Estimates, from a fitted model

For each compound: ML-estimated Debye temperature [K]; ML-estimated melting point [K]; ML-estimated modulus of compression [GPa]
Pt0.92Ni0.08, 250 1831 280
CaPdSi3, 383 1364 100
ScGeAgSe4, 201 1066 43
NdNi2P2, 412 1925 120
Mo0.79Re0.21, 412 2601 290
Zr0.0596Ti0.9344Ta0.1Al0.906, 474 1739 120
NbGaSn2Pt2, 279 1454 140
Ti4Ru2O, 396 1914 230
Zr0.04Ti0.96CoSb, 414 1740 140
O4Co0.08Rh0.92Sr2, 409 1728 140